Output of a DFT surrogate for known or invented materials (not simulated directly):

Formula	Space group	System	Functional	Formation energy E_f [eV]
monoclinic Sb2P2S6	Pc, no. 7	neutral missing S atom, at the S-rich extreme	ML-DFT (r2SCAN)	1.03
tetragonal Ga5Pt2P	I4/mcm, no. 140	neutral missing Pt atom, at the Pt-rich extreme	ML-DFT (r2SCAN)	1.71
tetragonal La4Cu3O4S4	I-42m, no. 121	neutral missing O atom, at the O-rich extreme	ML-DFT (r2SCAN)	5.21
tetragonal Zr6PtGa	P4/mmm, no. 123	neutral missing Ga atom, at the Ga-rich extreme	ML-DFT (r2SCAN)	3.47
tetragonal Sc4HfRh5	P4/mmm, no. 123	neutral missing Sc atom, at the Sc-rich extreme	ML-DFT (r2SCAN)	2.85
monoclinic Mo6S	C2/c, no. 15	neutral missing S atom, at the S-rich extreme	ML-DFT (r2SCAN)	2.32
Ba2PdSi3	P-62m	neutral Si vacancy, Si-rich	ML-DFT (r2SCAN)	1.41
orthorhombic Sc5Pd2Ti4	Pbam, no. 55	neutral missing Pd atom, at the Pd-rich extreme	ML-DFT (r2SCAN)	2.85
Ga2Te5	Cmc21	neutral Te vacancy, Te-rich	ML-r2SCAN+rVV10	1.21
rhombohedral Mn2AlC	R3m, no. 160	neutral missing Mn atom, at the Mn-rich extreme	ML-DFT (r2SCAN)	1.98
rhombohedral ScAlO3	R3c, no. 161	neutral missing Al atom, at the Al-rich extreme	ML-DFT (r2SCAN)	12.81
tetragonal La2Mn2N5	I4/mmm, no. 139	neutral missing N atom, at the N-rich extreme	ML-DFT (r2SCAN)	-0.10
cubic NaCu3Ge2Ta2O12	Pn-3, no. 201	neutral missing O atom, at the O-rich extreme	ML-DFT (r2SCAN)	4.22
orthorhombic AgGaO2	Pna21, no. 33	neutral missing Ag atom, at the Ag-rich extreme	ML-DFT (r2SCAN)	1.15
orthorhombic Th2Sb2O9	C2221, no. 20	neutral missing O atom, at the O-rich extreme	ML-DFT (r2SCAN)	3.09
orthorhombic Y2ScSi2	Immm, no. 71	neutral missing Sc atom, at the Sc-rich extreme	ML-DFT (r2SCAN)	2.20
cubic Ra2MgUO6	Fm-3m, no. 225	neutral missing O atom, at the O-rich extreme	ML-DFT (r2SCAN)	4.82
BaPd2InAl	P4/nmm	neutral In vacancy, In-rich	ML-DFT (r2SCAN)	1.52
HfBa3N	Pmn21	neutral N vacancy, N-rich	ML-DFT (r2SCAN)	2.97
CoPd	R3	neutral Co vacancy, Co-rich	ML-DFT (r2SCAN)	1.14
CrVO4-type AlPO4	-	neutral missing O atom, at the O-rich extreme	ML-DFT (r2SCAN)	4.68
Ni2Si	Pnma	neutral Ni vacancy, Ni-rich	ML-DFT (r2SCAN)	1.17
monoclinic Mg2Ta3N5	C2/m, no. 12	neutral missing N atom, at the N-rich extreme	ML-DFT (r2SCAN)	3.19
monoclinic C11H14N2O6S	P21, no. 4	neutral missing C atom, at the C-rich extreme	ML-DFT (r2SCAN)	0.22
trigonal Ba5Nb4S15	P-3c1, no. 165	neutral missing Nb atom, at the Nb-rich extreme	ML-DFT (r2SCAN)	5.38
monoclinic Sr6MgFe2UO14	C2, no. 5	neutral missing O atom, at the O-rich extreme	ML-r2SCAN+U	1.28
orthorhombic TlCeAuSe3	Cmcm, no. 63	neutral missing Ce atom, at the Ce-rich extreme	ML-DFT (r2SCAN)	7.62
orthorhombic Tl2Co2GeTe4	Ibam, no. 72	neutral missing Co atom, at the Co-rich extreme	ML-r2SCAN+rVV10	0.31
tetragonal Ta2FeB2	P4/mbm, no. 127	neutral missing B atom, at the B-rich extreme	ML-DFT (r2SCAN)	2.59
orthorhombic ZrSi	Pnma, no. 62	neutral missing Si atom, at the Si-rich extreme	ML-DFT (r2SCAN)	2.99
orthorhombic WReO4	Cmmm, no. 65	neutral missing O atom, at the O-rich extreme	ML-r2SCAN+U	5.20
monoclinic Cs12Ag5BiCuTa5Te20S4	C2, no. 5	neutral missing Ag atom, at the Ag-rich extreme	ML-DFT (r2SCAN)	1.22